Machine-learning estimates, not calculations

BaSnO<sub>3</sub>(110) with a TiCoSb(110) overlayer / estimated r2SCAN+rVV10 / ideal work of separation 2.5 J m-2
ZrNi<sub>3</sub>(10-10) with a Pt<sub>2</sub>Si(112) overlayer / estimated r2SCAN+rVV10 / ideal work of separation 3.8 J m-2
I41/amd WB(001) on P6/mmm NdGa2(0001) / estimated r2SCAN+rVV10 / ideal work of separation 3.4 J m-2
FePt(100) with a Hf<sub>3</sub>Te<sub>2</sub>(001) overlayer / estimated r2SCAN+rVV10 / ideal work of separation 1.4 J m-2
CaAg(010) with a NiB(010) overlayer / estimated r2SCAN+rVV10 / ideal work of separation 2 J m-2
F-43m VFeSb(100) on Fm-3m LiF(100) / estimated r2SCAN+rVV10 / ideal work of separation 0.5 J m-2
AgLaOS(001) with a RbLaSe<sub>2</sub>(10-14) overlayer / estimated r2SCAN+rVV10 / ideal work of separation 1 J m-2
SrMg(110) with a β-W(110) overlayer / estimated r2SCAN+rVV10 / ideal work of separation 2.5 J m-2
Co<sub>2</sub>AlSi<sub>2</sub>(0001) with an Ag(111) overlayer / estimated r2SCAN+rVV10 / ideal work of separation 2.1 J m-2
Fm-3m NiSi2(111) on Cmcm BaPd(010) / estimated r2SCAN+rVV10 / ideal work of separation 1.4 J m-2
ScAl<sub>3</sub>C<sub>3</sub>(0001) with a RuP<sub>2</sub>(010) overlayer / estimated r2SCAN+rVV10 / ideal work of separation 1.7 J m-2
SrF<sub>2</sub>(111) with a TiB<sub>2</sub>(0001) overlayer / estimated r2SCAN+rVV10 (remark: this method failed a lab check: work of separation) / ideal work of separation 0.9 J m-2
GaPO<sub>4</sub>(10-10) with a FeNi<sub>3</sub>(110) overlayer / estimated r2SCAN+rVV10 (remark: this method failed a lab check: work of separation) / ideal work of separation 1.2 J m-2
trigonal GeO<sub>2</sub>(10-11) with an Ir<sub>3</sub>Ge<sub>7</sub>(110) overlayer / estimated r2SCAN+rVV10 (remark: this method failed a lab check: work of separation) / ideal work of separation 1.6 J m-2
Sr<sub>2</sub>PdO<sub>3</sub>(001) with a Cu(100) overlayer / estimated r2SCAN+rVV10 (remark: this method failed a lab check: work of separation) / ideal work of separation 0.9 J m-2
I-4 Ti3Ge(110) on Fm-3m ZrC(100) / estimated r2SCAN+rVV10 / ideal work of separation 2.7 J m-2
V<sub>2</sub>B<sub>3</sub>(010) with a PdSb<sub>2</sub>(100) overlayer / estimated r2SCAN+rVV10 / ideal work of separation 2.7 J m-2
Pm-3n Mo3Ga(110) on P63/mmc C(0001) / estimated r2SCAN+rVV10 / ideal work of separation 1 J m-2
MnPt(101) with a PrCd(111) overlayer / estimated r2SCAN+rVV10 / ideal work of separation 2.8 J m-2
P63/mmc Lu(10-11) on F-43m YNiSb(100) / estimated r2SCAN+rVV10 (remark: this method failed a lab check: work of separation) / ideal work of separation 2.5 J m-2
ScAl<sub>3</sub>(111) with a Ni<sub>3</sub>Se<sub>2</sub>(10-11) overlayer / estimated r2SCAN+rVV10 / ideal work of separation 1.9 J m-2
C2/m Ni3Sn4(001) on Fm-3m Pt(100) / estimated r2SCAN+rVV10 / ideal work of separation 4.2 J m-2
P-3m1 Sc2C(0001) on Pnma SrNbO3(010) / estimated r2SCAN+rVV10 / ideal work of separation 2.2 J m-2
VTc(110) with a CoPt(001) overlayer / estimated r2SCAN+rVV10 / ideal work of separation 5 J m-2
Pb(100) with a Pd<sub>3</sub>S(110) overlayer / estimated r2SCAN+rVV10 / ideal work of separation 2.1 J m-2
Ca(100) with a RuAl(100) overlayer / estimated r2SCAN+rVV10 / ideal work of separation 2.9 J m-2
Pm-3m LaB6(111) on I41/amd YPO4(110) / estimated r2SCAN+rVV10 (remark: this method failed a lab check: work of separation) / ideal work of separation 0.9 J m-2
CuInTe<sub>2</sub>(001) with a PtGe<sub>2</sub>(110) overlayer / estimated r2SCAN+rVV10 (remark: this method failed a lab check: work of separation) / ideal work of separation 1.1 J m-2
Fm-3m NaF(100) on I4/mcm Ba3SiO5(001) / estimated r2SCAN+rVV10 / ideal work of separation 0.4 J m-2
HfC(001)–Al(001) interface / estimated r2SCAN+rVV10 (remark: this method has passed no lab check, and failed one on pairs that react) / ideal work of separation 2.2 J m-2
tetragonal MoO<sub>2</sub>(100) with a TaNi<sub>3</sub>(001) overlayer / estimated r2SCAN+rVV10 / ideal work of separation 2 J m-2
Pd<sub>2</sub>Ge(10-10) with a Rh(111) overlayer / estimated r2SCAN+rVV10 / ideal work of separation 3.6 J m-2